Machine-learning estimates, not calculations

aluminum nitride, In–B complex (In_{Al}–B_{Al}); ML-predicted DFT-HSE06; E_bind for B_{Al}⁰ + In_{Al}⁰ + 2 e⁻ ⇌ (B_{Al}-In_{Al})⁻² (isolated defects minus complex) 0.22 eV